Compound & Space group & Functional & Remark & Result \\
\hline
non-crystalline Ca$_{0.6}$Si$_{0.4}$O$_{0.79}$N$_{0.407}$ & - & ML-r2SCAN+rVV10 & a learned potential made the glass & mass density 2.96 g/cm³ \\
ZrCu4Te4As2S9 & C2/m & ML-r2SCAN and r2SCAN+rVV10 & - & ε$_s$ 28.8 \\